Output of a DFT surrogate for possibly hypothetical materials.

Formula	Space group	System	Theory	Remark	Result
Rh3Mo	P4/mmm	neutral Mo vacancy, Mo-rich	ML-r2SCAN	-	formation enthalpy 2.22 eV
Si3GeAu8S12	#8	-	ML-r2SCAN+rVV10	-	electron band mass 0.50 m0
SrY2Ir4O12	Cmme	neutral O vacancy, O-rich	ML-HSE06	-	formation enthalpy 3.15 eV
β-Al0.75In0.5Ga0.75O3/β-Al1.25Ga0.75O3 on β-Al0.25Ga1.75O3(010)	-	-	an ML model of a dielectric-dependent hybrid with spin–orbit coupling	this method failed a lab check	CBO (β-Al1.25Ga0.75O3 relative to β-Al0.75In0.5Ga0.75O3) 1.40 eV
TlAg15Ce8Ge8Se32	#3	-	ML-HSEsol	-	predicted bandgap energy 1.41 eV
AlAs–In0.25Al0.5625Ga0.1875As0.375Sb0.625 heterointerface on a (001) InP substrate	-	-	ML-HSE06 with spin–orbit coupling	this method failed a lab check	VBO (AlAs relative to In0.25Al0.5625Ga0.1875As0.375Sb0.625) -0.81 eV
NbCu3Se6	Pmmm	-	ML-r2SCAN+rVV10	-	predicted bandgap energy 0.00 eV
GaAs0.6875P0.1875Sb0.125–Ga0.625In0.375P heterointerface on a (001) GaAs substrate	-	-	ML-HSE06 with spin–orbit coupling	this method failed a lab check	CBO (In0.375Ga0.625P relative to GaAs0.6875P0.1875Sb0.125) 0.15 eV